a 4H-SiC channel with an amorphous Ga0.7Mg0.3O1.35 dielectric was studied in ML-r2SCAN with hybrid band edges (remark: a learned potential made the glass; this method failed a lab check), where its electron tunneling barrier equals -0.74 eV. Ga as a dilute alloying solute in technetium [Im-3m, no. 229] was studied in ML-DFT-r2SCAN, where its solution enthalpy referenced to the pure solute element equals -0.55 eV. Within ML-DFT-r2SCAN, the a-SiO2/a-HfO2 heterostructure with a ternary oxide interlayer of 75 cation% Sn and 25 cation% V (remark: a learned potential made the glass; this method failed a lab check; the HfO2 is largely crystalline) is found to have a Vt shift of -0.080 V. HfTa4CoCuGeAs2 [P-6m2] was studied in ML-DFT-r2SCAN (remark: without LO-TO splitting), where its highest-frequency Γ mode without LO–TO splitting equals 310 cm⁻¹. Ti6Pd7 [R-3m, no. 166] was studied in ML-DFT-r2SCAN, where its rigidity modulus equals 61 GPa. Mg2B12H12 [P213, no. 198] was studied in ML-DFT-r2SCAN, where its ΔEf equals -0.21 eV/atom. Within ML-r2SCAN+rVV10, TaAs2(100) on top of RbPrSe2(10-14) (remark: this method failed a lab check) is found to have a work of separation W_sep of 0.76 J m⁻². Ag2GaO(GdO3) [P-3, no. 147] was studied in ML-DFT-r2SCAN, where its ΔEf equals -1.84 eV/atom. Within an ML model of the study of a defect (r2SCAN, against HSE06's band edges), a magnesium atom occupying an yttrium lattice site (MgY) in Y2Al4O9 [Pbam, no. 55] (remark: further charges may be stable) is found to have a defect formation energy at mid-gap under the most favorable growth conditions of 0.69 eV. Within ML-DFT-r2SCAN, K4SrCr3O12 [Ia-3, no. 206] is found to have a predicted bandgap of 3.13 eV. Within ML-DFT-r2SCAN, Sc16Si3Ni3Se8O2 [Amm2] is found to have a predicted bandgap of 0.00 eV. Within ML-r2SCAN+rVV10 with HSE06 band edges, the CoPt(001)/YNbO4(010) interface (remark: this method failed a lab check) is found to have an electron barrier height of 0.84 eV. SmTa26C27 [P-3m1, no. 164] was studied in ML-r2SCAN, quasi-harmonic to first order, where its average linear CTE at 300 K (r2SCAN) equals 6.2 ×10⁻⁶ K⁻¹. Within ML-HSE06 + spin-orbit coupling, GaAsP (P content 43.75%)/MgS, coherently strained to (001)-oriented GaAs0.1875P0.8125 (remark: this method failed a lab check) is found to have a valence band lineup (GaAs0.5625P0.4375 measured from MgS) of 2.34 eV. Ca2Ir3O8 [C2/m, no. 12] (temp. 300 K) was studied in ML-DFT-r2SCAN, where its κL (isotopically pure) equals 10.6 W/(m·K). AlGaSb (Al content 75%)/GaSb, coherently strained to (001)-oriented GaAs was studied in ML-HSE06 + spin-orbit coupling (remark: this method failed a lab check), where its valence band lineup (Al0.75Ga0.25Sb measured from GaSb) equals -0.33 eV. SrCa2Se3 [P3221] was studied in ML-GW (G0W0 from HSE06), where its predicted bandgap equals 4.19 eV. Within ML-r2SCAN+rVV10, monolayer PtSe2 on In(101) is found to have a Wad (unrelaxed) of 0.56 J m⁻². A nitrogen atom occupying an oxygen lattice site (NO) in calcium gallate [P21/c, no. 14] was studied in ML-DFT-HSE06 (remark: further charges may be stable), where its ε(0/−1) − Ev equals 2.97 eV. Within ML-RPBE, the (210) surface of ScPtGa [Pnma] is found to have a nitrogen adsorption energy calculated with the RPBE functional of -0.59 eV. InGaAs (In content 56.25%)/MgSeTe (Te content 12.5%), coherently strained to (001)-oriented ZnS was studied in ML-HSE06 + spin-orbit coupling (remark: this method failed a lab check), where its valence band lineup (In0.5625Ga0.4375As measured from MgSe0.875Te0.125) equals 1.42 eV. A potassium atom occupying a barium lattice site (KBa) in barium monoxide [Fm-3m, no. 225] was studied in ML-DFT-HSE06 (remark: further charges may be stable), where its ε(0/−1) − Ev equals 0.14 eV. Within ML-r2SCAN with HSE06 band edges, V on Ge's site in Ge7Si25 [P1] (in the growth that favours it most) (remark: further charges may be stable) is found to have a defect formation energy at mid-gap of 2.48 eV. A neutral oxygen vacancy (VO) in SrLi3ZnAs3O12 [R-3, no. 148] (oxygen chemical potential at its upper limit) was studied in ML-DFT-r2SCAN, where its E_form equals 1.27 eV. Within ML-HSE06 + spin-orbit coupling, InAsP (P content 25%)/HgMgSe (Hg content 12.5%), coherently strained to (110)-oriented InP (remark: this method failed a lab check) is found to have a valence band lineup (InAs0.75P0.25 measured from Hg0.125Mg0.875Se) of 1.49 eV. a KIn2GeAs(11-1) slab [P21/c, no. 14] was studied in ML-r2SCAN+rVV10, where its ionization potential (IP) equals 3.73 eV. a ZrBi/CdTe(110) Schottky contact was studied in ML-DFT-r2SCAN, where its interfacial energy equals 0.26 J m⁻². a LaPdGe(111) slab [Pnma, no. 62] was studied in ML-DFT-r2SCAN, where its surface energy equals 1.02 J m⁻². melt-quenched amorphous Te₀.₆₄Zn₀.₂₅Al₀.₁₁O₁.₆₉₅ was studied in ML-r2SCAN+rVV10 (remark: a learned potential made the glass), where its density ρ equals 5.31 g/cm^3. The Al_Ge + Ge_Al antisite pair in Fe2AlGe [Fm-3m, no. 225] (charge: 0) was studied in ML-DFT-r2SCAN, where its formation energy of a close antisite pair equals -0.15 eV. Within ML-r2SCAN with HSE06 band edges, a sulfur-on-tellurium antisite (STe) in YMnTeS [P21/c, no. 14] (in the growth regime where the defect forms most readily) (remark: further charges may be stable) is found to have a defect formation energy at mid-gap of 0.32 eV. Dy16Ti7Co3NiPt21 [I-4m2, no. 119] was studied in ML-DFT-r2SCAN, where its bulk modulus B0 equals 131 GPa.